Estimates for ideal, clean interfaces

When body-centered cubic W(111) with a tetragonal Zr<sub>5</sub>Te<sub>4</sub>(100) overlayer is calculated with ML-r2SCAN+rVV10, the ideal work of separation (W<sub>sep</sub>) is 2.5 J m⁻².

We ran ML-r2SCAN+rVV10 on Ni(001) deposited on δ-MoN-structured MoN(10−11) (remark: this method has passed no lab check, and failed one on pairs that react) and found that its separation work is 3.77 J m⁻².

When rhombohedral KTbS<sub>2</sub>(10-14) with a chalcopyrite CuAlTe<sub>2</sub>(110) overlayer is calculated with ML-r2SCAN+rVV10, the ideal work of separation (W<sub>sep</sub>) is 0.53 J m⁻².

We ran ML-r2SCAN+rVV10 on face-centered cubic Pb(111) with a β-DyH<sub>2</sub>(110) overlayer and found that its ideal work of separation (W<sub>sep</sub>) is 0.92 J m⁻².

We ran ML-r2SCAN+rVV10 on Fm-3m Pd(111) on I4/mcm W5Si3(101) and found that its ideal work of separation (W<sub>sep</sub>) is 4.68 J m⁻².

We ran ML-r2SCAN+rVV10 on B2 HoHg(110) with a rhombohedral Ni<sub>3</sub>C(01-12) overlayer and found that its ideal work of separation (W<sub>sep</sub>) is 3.37 J m⁻².

When hexagonal InGaO<sub>3</sub>(0001) with a body-centered cubic Mo(111) overlayer is calculated with ML-r2SCAN+rVV10 (remark: this method failed a lab check: work of separation), the ideal work of separation (W<sub>sep</sub>) is 2.35 J m⁻².

When P-Ti<sub>3</sub>AlC(100) with an orthorhombic Cu<sub>3</sub>Sn(001) overlayer is calculated with ML-r2SCAN+rVV10, the ideal work of separation (W<sub>sep</sub>) is 2.54 J m⁻².

We ran ML-r2SCAN+rVV10 on I41/amd Sn(101) on Fm-3m CoSi2(111) and found that its ideal work of separation (W<sub>sep</sub>) is 1.9 J m⁻².

When tetragonal BaZrN<sub>2</sub>(001) with a hexagonal MoN(10-10) overlayer is calculated with ML-r2SCAN+rVV10 (remark: this method failed a lab check: work of separation), the ideal work of separation (W<sub>sep</sub>) is 1.22 J m⁻².

We ran ML-r2SCAN+rVV10 on cubic NiAl(110) with a hexagonal WC(11-20) overlayer and found that its ideal work of separation (W<sub>sep</sub>) is 3.67 J m⁻².

We ran ML-r2SCAN+rVV10 on B1 LiF(100) with an orthorhombic ZnCl<sub>2</sub>(010) overlayer and found that its ideal work of separation (W<sub>sep</sub>) is 0.32 J m⁻².

When cubic BaSe(100) with an orthorhombic Fe<sub>3</sub>Al<sub>2</sub>Si<sub>4</sub>(001) overlayer is calculated with ML-r2SCAN+rVV10 (remark: this method failed a lab check: work of separation), the ideal work of separation (W<sub>sep</sub>) is 0.99 J m⁻².

When rhombohedral KHoS<sub>2</sub>(0001) with a tetragonal SrNb<sub>4</sub>O<sub>6</sub>(001) overlayer is calculated with ML-r2SCAN+rVV10 (remark: this method failed a lab check: work of separation), the ideal work of separation (W<sub>sep</sub>) is 0.46 J m⁻².

When orthorhombic BeSiN<sub>2</sub>(100) with a hexagonal Zr(0001) overlayer is calculated with ML-r2SCAN+rVV10 (remark: this method failed a lab check: work of separation), the ideal work of separation (W<sub>sep</sub>) is 3.45 J m⁻².

When P21/c Co2Al9(101) on P-3m1 MgI2(0001) is calculated with ML-r2SCAN+rVV10 (remark: this method failed a lab check: work of separation), the ideal work of separation (W<sub>sep</sub>) is 0.33 J m⁻².

We ran ML-r2SCAN+rVV10 on cubic CdTe(100) with a cubic RuSi(100) overlayer and found that its ideal work of separation (W<sub>sep</sub>) is 1.28 J m⁻².

We ran ML-r2SCAN+rVV10 on Fm-3m Th(111) on P63/mmc Mg(10-10) and found that its ideal work of separation (W<sub>sep</sub>) is 1.77 J m⁻².

We ran ML-r2SCAN+rVV10 on cubic Cu<sub>3</sub>Au(111) with a cubic ZrRh<sub>3</sub>(100) overlayer and found that its ideal work of separation (W<sub>sep</sub>) is 3.55 J m⁻².

When trigonal CaZn<sub>2</sub>As<sub>2</sub>(10-11) with a cubic VN(100) overlayer is calculated with ML-r2SCAN+rVV10 (remark: this method failed a lab check: work of separation), the ideal work of separation (W<sub>sep</sub>) is 0.72 J m⁻².

We ran ML-r2SCAN+rVV10 on P-3m1 Ho2O2Se(0001) on P-3m1 La2O3(0001) and found that its ideal work of separation (W<sub>sep</sub>) is 2.22 J m⁻².

When hexagonal SrAg<sub>5</sub>(11-21) with an orthorhombic ZrSi(001) overlayer is calculated with ML-r2SCAN+rVV10, the ideal work of separation (W<sub>sep</sub>) is 2.03 J m⁻².

We ran ML-r2SCAN+rVV10 on orthorhombic Pd<sub>7</sub>Se<sub>4</sub>(100) with a hexagonal Ta<sub>5</sub>N<sub>6</sub>(10-10) overlayer and found that its ideal work of separation (W<sub>sep</sub>) is 3.13 J m⁻².

When body-centered cubic Ta(110) with an orthorhombic V<sub>3</sub>B<sub>4</sub>(112) overlayer is calculated with ML-r2SCAN+rVV10, the ideal work of separation (W<sub>sep</sub>) is 5.66 J m⁻².

When R-3 Pd20Te7(01-12) on Pm-3m ScPt3(100) is calculated with ML-r2SCAN+rVV10, the ideal work of separation (W<sub>sep</sub>) is 3.23 J m⁻².

When cubic LaPb<sub>3</sub>(100) with a face-centered cubic Pd(100) overlayer is calculated with ML-r2SCAN+rVV10, the ideal work of separation (W<sub>sep</sub>) is 3.29 J m⁻².

We ran ML-r2SCAN+rVV10 on Im-3m Li(111) on P4/nmm HfSiS(001) and found that its ideal work of separation (W<sub>sep</sub>) is 1.13 J m⁻².

When cubic Ar(110) with a triclinic In<sub>4</sub>Sn<sub>3</sub>O<sub>12</sub>(100) overlayer is calculated with ML-r2SCAN+rVV10, the ideal work of separation (W<sub>sep</sub>) is 0.17 J m⁻².

We ran ML-r2SCAN+rVV10 on cubic MgAg(110) with a hexagonal Tc(10-11) overlayer and found that its ideal work of separation (W<sub>sep</sub>) is 3 J m⁻².

When rhombohedral Al<sub>4</sub>C<sub>3</sub>(0001) with a tetragonal ZrSiS(001) overlayer is calculated with ML-r2SCAN+rVV10 (remark: this method failed a lab check: work of separation), the ideal work of separation (W<sub>sep</sub>) is 0.47 J m⁻².

When orthorhombic FeB(210) with a cubic ScPt<sub>3</sub>(100) overlayer is calculated with ML-r2SCAN+rVV10, the ideal work of separation (W<sub>sep</sub>) is 4.1 J m⁻².

We ran ML-r2SCAN+rVV10 on Ag(001) deposited on Ga<sub>2</sub>O<sub>3</sub>(0001) (corundum type) (remark: this method failed a lab check: a work of adhesion's change between two substrates) and found that its separation work is 1.06 J m⁻².